Calculated results with some random noise added

## zinc-blende AlAs, S substituting As and migrating via a As vacancy [-2]
approximate HSE06 results
migration barrier (in all three dimensions): 2.62 eV

## SiO2 [P3221], interstitial N atom with charge -3, α-quartz
approximate r2SCAN results
remark: r2SCAN's barrier changed by +0.39 eV from the smaller supercell to the larger, so it may not be converged in the cell's size; In r2SCAN another form that isn't compact lies up to 0.2 eV below the one that the barrier counts from; The lowest form's or the saddle's largest moves, in the smaller cell and then in HSE06, add up to over 0.8 Å, so HSE06's value is less sure
rate-limiting migration barrier (in all three dimensions): 1.98 eV